Surrogate-model predictions for known or invented materials.

Within ML-r²SCAN, Mo5V2Ti2 in P1, #1 is found to have a bare plasma frequency ω_pl of 4.74 eV.